Learned estimates of DFT results for possibly hypothetical materials (not simulated directly).

ML-r2SCAN+rVV10 with HSE06 band edges predicts that a substitutional Ni impurity at the Sr site (Ni(Sr)) in Ba3Sr3Sb2N2 (P63/mmc) (remark: further charges may be stable) has a transition level above valence band (+1/0) of 0.18 eV.
ML-r²SCAN predicts that Pd2PtZn6 (C2/c) has a plasma frequency of 5.80 eV.
ML-r²SCAN predicts that amorphous B34Te43P14Nb9 (remark: a learned potential made the glass) has a formation energy of -0.05 eV/atom.
ML-r2SCAN+rVV10 predicts that the TaIrSe4 homobilayer (remark: this method failed a lab check) has a work of separation of 0.340 J/m².
ML-HSE06 with spin–orbit coupling gives Hg0.4375Zn0.5625Te/Zn0.0625Mg0.9375Te on CdTe(001) (remark: this method failed a lab check) a hole barrier from the first layer into the second of 0.94 eV.
ML-r²SCAN gives AgGaO(SeO4) (C2/c) (temperature: 300) a mean lattice thermal conductivity with one isotope of each element at 300 K by the Boltzmann equation in r2SCAN of 2.04 W/(m K).
ML-HSE06 with spin–orbit coupling gives In0.5625Al0.4375P/In0.125Al0.8125Ga0.0625As0.8125P0.1875 on GaAs(001) (remark: this method failed a lab check) a hole barrier from the first layer into the second of -0.22 eV.
an ML model of a dielectric-dependent hybrid with spin–orbit coupling gives the La0.5Bi0.5Al0.75Sc0.25O3/CaSnO3 heterojunction (substrate: Sr0.5Pb0.5Zr0.75Ge0.25O3(001)) (remark: this method failed a lab check) a hole barrier from the first layer into the second of 0.97 eV.
ML-r²SCAN predicts that TiGe2Se2S2 (F-43m) (evaluated at temperature T = 300 K) has an isotopically pure lattice thermal conductivity of 1.93 W/(m K).
ML-HSE06 predicts that monazite-type SrSeO4 has an estimated band gap of 6.02 eV.
ML-r2SCAN+rVV10 with HSE06 band edges gives BaH2(011) on top of rhombohedral BaTiO3(11-20) a valence offset (film less substrate) of 1.49 eV.
ML-r2SCAN+U+rVV10 gives BiI3 (P63/mcm) (remark: without LO-TO splitting) a top optical phonon of 143 cm-1.